According to ML-r²SCAN+rVV10, amorphous Zr55Ta41Ti4 oxide (remark: a learned potential made the glass) has a per-atom formation energy of -3.37 eV atom⁻¹.

At the ML-r2SCAN level, Co79Ta11P6Si4 amorphous alloy (remark: a learned potential made the glass) shows a per-atom formation energy of -0.03 eV atom⁻¹.

At the ML-r²SCAN+rVV10 level, a-Al0.65Si0.35O1.02N0.437 (remark: a learned potential made the glass) shows a per-atom formation energy of -2.50 eV atom⁻¹.

According to ML-r2SCAN, Co71B19Nb5Ta5 amorphous alloy (remark: a learned potential made the glass) has a per-atom formation energy of 0.00 eV atom⁻¹.

According to ML-r²SCAN+rVV10, amorphous Al49Hf29Y22 oxide (remark: a learned potential made the glass) has a per-atom formation energy of -3.53 eV atom⁻¹.

According to ML-r²SCAN+rVV10, amorphous 65Ta2O5-18Ga2O3-17La2O3 (mol%) (remark: a learned potential made the glass) has a per-atom formation energy of -3.02 eV atom⁻¹.

At the ML-r²SCAN+rVV10 level, a-As46W20Se34 (remark: a learned potential made the glass) shows a per-atom formation energy of -0.17 eV atom⁻¹.

At the ML-r²SCAN+rVV10 level, a-Si0.88Zr0.12O1.063N0.624 (remark: a learned potential made the glass) shows a per-atom formation energy of -2.23 eV atom⁻¹.

At the ML-r²SCAN+rVV10 level, a-Mo31H15B15Ni39 (mass density 3.118 g cm⁻³) (remark: a learned potential made the glass) shows a per-atom formation energy of 0.32 eV atom⁻¹.

According to ML-r²SCAN+rVV10, a-Zr92H8 (mass density 2.313 g cm⁻³) (remark: a learned potential made the glass) has a per-atom formation energy of 0.09 eV atom⁻¹.

According to ML-r²SCAN+rVV10, amorphous 70.6Y2O3-12.8Al2O3-16.5HfO2 (mol%) (remark: a learned potential made the glass) has a per-atom formation energy of -3.74 eV atom⁻¹.

According to ML-r²SCAN+rVV10, amorphous Se94Hf6 oxynitride with 15% N (remark: a learned potential made the glass) has a per-atom formation energy of -1.11 eV atom⁻¹.

According to ML-r²SCAN+rVV10, amorphous 80.2GeO2-15.6Nb2O5-4.2Bi2O3 (mol%) (remark: a learned potential made the glass) has a per-atom formation energy of -2.02 eV atom⁻¹.

According to ML-r²SCAN+rVV10, amorphous 53.3ZrO2-11.1Bi2O3-17.8TiO2-17.8PbO (mol%) (remark: a learned potential made the glass) has a per-atom formation energy of -2.89 eV atom⁻¹.

At the ML-r²SCAN+rVV10 level, a-Al0.3Zr0.29Hf0.27Mg0.14O1.08N0.42 (remark: a learned potential made the glass) shows a per-atom formation energy of -2.87 eV atom⁻¹.

At the ML-r²SCAN+rVV10 level, amorphous 52.1Al2O3-13.2B2O3-19.8CaO-14.9SiO2 (mol%) (remark: a learned potential made the glass) shows a per-atom formation energy of -3.11 eV atom⁻¹.

At the ML-r²SCAN+rVV10 level, a-As30Si6S50Ga14 (remark: a learned potential made the glass) shows a per-atom formation energy of -0.31 eV atom⁻¹.

At the ML-r²SCAN+rVV10 level, amorphous Hf91Lu9 oxynitride with 50% N (remark: a learned potential made the glass) shows a per-atom formation energy of -2.70 eV atom⁻¹.

According to ML-r²SCAN+rVV10, a-Ga56Si16H28 (mass density 2.339 g cm⁻³) (remark: a learned potential made the glass) has a per-atom formation energy of 0.18 eV atom⁻¹.

According to ML-r²SCAN+rVV10, a-Te0.77Si0.16Hf0.07O1.381N0.413 (remark: a learned potential made the glass) has a per-atom formation energy of -1.35 eV atom⁻¹.

According to ML-r2SCAN, amorphous Fe46B45Ta9 (remark: a learned potential made the glass) has a per-atom formation energy of -0.08 eV atom⁻¹.

At the ML-r²SCAN+rVV10 level, a-Na26H38N36 (mass density 2.170 g cm⁻³) (remark: a learned potential made the glass) shows a per-atom formation energy of -0.47 eV atom⁻¹.

According to ML-r2SCAN, Mo52Ni23B25 amorphous alloy (remark: a learned potential made the glass) has a per-atom formation energy of -0.01 eV atom⁻¹.

According to ML-r²SCAN+rVV10, amorphous Zr52Co27La21 oxynitride with 28% N (remark: a learned potential made the glass) has a per-atom formation energy of -2.75 eV atom⁻¹.

According to ML-r²SCAN+rVV10, amorphous Ge44Se29Te27 (remark: a learned potential made the glass) has a per-atom formation energy of -0.04 eV atom⁻¹.

At the ML-r2SCAN level, amorphous Co32W41B19P8 (remark: a learned potential made the glass) shows a per-atom formation energy of 0.06 eV atom⁻¹.

According to ML-r²SCAN+rVV10, amorphous 34.2Ta2O5-65.8MgO (mol%) (remark: a learned potential made the glass) has a per-atom formation energy of -3.04 eV atom⁻¹.

According to ML-r2SCAN, Fe68Si26Ta6 amorphous alloy (remark: a learned potential made the glass) has a per-atom formation energy of -0.09 eV atom⁻¹.

According to ML-r²SCAN+rVV10, a-Ga26Se45Te29 (remark: a learned potential made the glass) has a per-atom formation energy of -0.32 eV atom⁻¹.

At the ML-r²SCAN+rVV10 level, amorphous 33.1La2O3-32.2Sc2O3-34.7HfO2 (mol%) (remark: a learned potential made the glass) shows a per-atom formation energy of -3.77 eV atom⁻¹.

At the ML-r²SCAN+rVV10 level, amorphous 48.1Bi2O3-51.9SiO2 (mol%) (remark: a learned potential made the glass) shows a per-atom formation energy of -1.98 eV atom⁻¹.

According to ML-r2SCAN, Zr40B37Co23 amorphous alloy (remark: a learned potential made the glass) has a per-atom formation energy of -0.34 eV atom⁻¹.